Task: estimate the ML-HSE06 + spin-orbit coupling result for the In0.4375Al0.5625As0.8125Sb0.1875/Al0.1875In0.8125Sb heterojunction, pseudomorphic on In0.9375Ga0.0625Sb(001) (remark: this method failed a lab check).
Answer: hole barrier from the first layer into the second -0.13 eV

Task: estimate the ML-r2SCAN+rVV10 result for C8H8I2N4O2Sb in C2/c.
Answer: hole mass 3.7 m_e

Task: estimate the ML-DFT-r2SCAN result for MgZnS2O6 in P21.
Answer: mean lattice thermal conductivity with one isotope of each element at 300 K by the Boltzmann equation in r2SCAN 2.15 W/(m K)

Q: What does ML-DFT-r2SCAN give for Os6Cu19ErCe in P4/nmm?
A: The energy of formation is 0.01 eV/atom.

Q: What does ML-DFT-r2SCAN give for IrZn3Sc10O6 in P-3m1?
A: The shear modulus is 72 GPa.

Q: What does ML-DFT-r2SCAN give for the (001) surface of CrVFe2 in P4/mmm?
A: The adsorption energy of F by r2SCAN is -1.83 eV.

Q: What does ML-DFT-HSE06 give for NpTlBr6 in R-3?
A: The estimated band gap is 1.27 eV.

Q: What does ML-DFT-r2SCAN give for Au3Al2MgBa6 in C2/m?
A: The shear modulus is 8.7 GPa.